Surrogate-model predictions

When Th(100) [Fm-3m]/BaSnF₆(10-10) [R-3] is calculated with estimated r²SCAN+rVV10 (remark: this method failed a lab check: work of separation), the work of separation (WoS) is 2.4 J/m².
We ran estimated r²SCAN+rVV10 on Al(110) [Fm-3m]/CaMg₂As₂(10-11) [P-3m1] (remark: this method failed a lab check: work of separation) and found that its work of separation (WoS) is 0.9 J/m².
We ran estimated r²SCAN+rVV10 on Amm2 BaTiO3(100) on Fm-3m PbSe(100) and found that its work of separation (WoS) is 0.6 J/m².
We ran estimated r²SCAN+rVV10 on Pt₂Si(101) [I4/mmm]/Nb₃Pt(100) [Pm-3n] and found that its work of separation (WoS) is 3.8 J/m².
When the Cu(001)/NiSi(111) (MnP type) interface is calculated with estimated r²SCAN+rVV10 (remark: this method has passed no lab check, and failed one on pairs that react), the interfacial cleavage energy is 3.1 J/m².
When MoP₂(111) [Cmc2₁]/ZnSb(001) [Pbca] is calculated with estimated r²SCAN+rVV10 (remark: this method failed a lab check: work of separation), the work of separation (WoS) is 1.2 J/m².
We ran estimated r²SCAN+rVV10 on Cr₂AlC(0001) [P6₃/mmc]/CdP₂(010) [Pna2₁] (remark: this method failed a lab check: work of separation) and found that its work of separation (WoS) is 2.8 J/m².
We ran estimated r²SCAN+rVV10 on CoAl₂O₄(111) [Fd-3m]/CaSnO₃(0001) [R-3] and found that its work of separation (WoS) is 1.2 J/m².